Ba2Zn2Ca in Immm; ML-DFT (r2SCAN); stiffness coefficient c12: 13 GPa
Zn2AuPt3 in P-3m1, no. 164; ML-DFT (r2SCAN); stiffness coefficient c12: 162 GPa
Ba6Sr2MgAl12In3Pd16 in P-6m2; ML-DFT (r2SCAN); stiffness coefficient c12: 55 GPa
In2CuTe4 in P1, no. 1; ML-r2SCAN+rVV10; stiffness coefficient c12: 25 GPa
Ga4NbZr in Cmcm, no. 63; ML-DFT (r2SCAN); stiffness coefficient c12: 79 GPa
Ca2Hf2Zn19Ga2 in Cmcm; ML-DFT (r2SCAN); stiffness coefficient c12: 56 GPa
SrIrN in P42/mmc; ML-DFT (r2SCAN); stiffness coefficient c12: 43 GPa
lithium nickel vanadate in P4122, no. 91; ML-r2SCAN+rVV10; stiffness coefficient c12: 83 GPa
sodium selenide in Fm-3m, no. 225; ML-DFT (r2SCAN); stiffness coefficient c12: 14 GPa
LaCaNi2As2 in P-3m1; ML-DFT (r2SCAN); stiffness coefficient c12: 83 GPa
TiCr2NdO8 in Cmc21, no. 36; ML-r2SCAN+U; stiffness coefficient c12: 79 GPa
YTc5Si in Amm2; ML-DFT (r2SCAN); stiffness coefficient c12: 165 GPa